Estimated by a model fitted to DFT

{"compound": "CuAlSe₂(110)/ZnSiAs₂(110) interface", "method": "ML-predicted r²SCAN+rVV10", "ideal work of separation (W_sep) [J m-2]": 1.4}
{"compound": "Cr(110)/Ta₂Si(112) (CuAl2 type) interface", "method": "ML-predicted r²SCAN+rVV10", "remark": "this method has passed no lab check, and failed one on pairs that react", "separation work [J m-2]": 4.1}
{"compound": "α-W(100)/KPrTe₂(0001) interface", "method": "ML-predicted r²SCAN+rVV10", "remark": "this method failed a lab check: work of separation", "ideal work of separation (W_sep) [J m-2]": 0.5}
{"compound": "Fe(110)/HfS₃(001) interface", "method": "ML-predicted r²SCAN+rVV10", "remark": "this method failed a lab check: work of separation", "ideal work of separation (W_sep) [J m-2]": 2.2}
{"compound": "TiC(100)/Ba₂ZnN₂(101) interface", "method": "ML-predicted r²SCAN+rVV10", "remark": "this method failed a lab check: work of separation", "ideal work of separation (W_sep) [J m-2]": 0.6}
{"compound": "Fm-3m K2S(111) on F-43m InAs(100)", "method": "ML-predicted r²SCAN+rVV10", "ideal work of separation (W_sep) [J m-2]": 0.5}
{"compound": "Sn(100)/CaMoO₄(112) (scheelite type) interface", "method": "ML-predicted r²SCAN+rVV10", "remark": "this method failed a lab check: a work of adhesion's change between two substrates", "separation work [J m-2]": 0.4}
{"compound": "Cd(101̄0)/Ho(0001) interface", "method": "ML-predicted r²SCAN+rVV10", "ideal work of separation (W_sep) [J m-2]": 2.1}
{"compound": "SrCuAs(112̄0)/RbSmS₂(0001) interface", "method": "ML-predicted r²SCAN+rVV10", "ideal work of separation (W_sep) [J m-2]": 0.5}
{"compound": "NbGa₃(001)/Sr₃P₄(110) interface", "method": "ML-predicted r²SCAN+rVV10", "remark": "this method failed a lab check: work of separation", "ideal work of separation (W_sep) [J m-2]": 1.3}
{"compound": "LaMg₃(100)/Pd(110) interface", "method": "ML-predicted r²SCAN+rVV10", "ideal work of separation (W_sep) [J m-2]": 4.4}
{"compound": "Ni₃N(112̄1)/ZrS₃(001) interface", "method": "ML-predicted r²SCAN+rVV10", "remark": "this method failed a lab check: work of separation", "ideal work of separation (W_sep) [J m-2]": 1.3}
{"compound": "AuSn(0001)/PbS(111) interface", "method": "ML-predicted r²SCAN+rVV10", "remark": "this method failed a lab check: work of separation", "ideal work of separation (W_sep) [J m-2]": 1}
{"compound": "WN(101̄2)/K₂Se₃(110) interface", "method": "ML-predicted r²SCAN+rVV10", "remark": "this method failed a lab check: work of separation", "ideal work of separation (W_sep) [J m-2]": 1.7}
{"compound": "Fm-3m PrH2(110) on Im-3m Ta(111)", "method": "ML-predicted r²SCAN+rVV10", "ideal work of separation (W_sep) [J m-2]": 2.5}
{"compound": "P4/nmm AcOCl(001) on Fm-3m RbH(100)", "method": "ML-predicted r²SCAN+rVV10", "ideal work of separation (W_sep) [J m-2]": 0.2}